Approximate values from a learned model for known or invented materials (not simulated directly).

## Th2CuC2 (thorium copper carbide) (No. 139), (103) facet
ML-RPBE results
RPBE adsorption energy of H: -0.7 eV

## amorphous As3Te74Sb23
ML-r²SCAN+rVV10 results
remark: a learned potential made the glass
modulus of elasticity: 21 GPa

## ZrB2/O-terminated diamond(001) interface
ML-r²SCAN with HSE06 band edges results
remark: this method failed a lab check
Schottky barrier height for electrons: 3.6 eV

## amorphous Ti55Nb45 oxide
ML-r²SCAN results
remark: a learned potential made the glass
static dielectric constant: 28

## ErBi/CdS(10-10) interface
ML-r²SCAN results
specific interface energy γi: -1.2 J m-2

## ZnS (zinc sulfide) (No. 225), V_S defect
ML-r²SCAN with HSE06 band edges results
remark: further charges may be stable
(+1/0) charge transition level above the VBM: 1.4 eV

## Hf2Ga intermetallic (No. 136), (201) facet
ML-r²SCAN results
workfunction: 4.0 eV

## Pt2AuGe4 (platinum gold germanide) (No. 166)
ML-GGA-PBEsol results
shear modulus G: 24 GPa

## Ac3AlIn3P3N4 (No. 111), N_In defect, at the chemical potential limit most favorable to the defect
ML-r²SCAN with HSE06 band edges results
remark: further charges may be stable
defect formation energy E^f for a mid-gap Fermi level: 3.7 eV

## HfZr2O6 (Pbcn), (110) surface
ML-r²SCAN results
ionization potential (IP): 6.6 eV

## CuGeAs2 (No. 122)
ML-r²SCAN results
bulk modulus B: 75 GPa

## WIr3/c-BN(001) interface
ML-r²SCAN with HSE06 band edges results
remark: this method failed a lab check
Schottky barrier height for electrons: 3.5 eV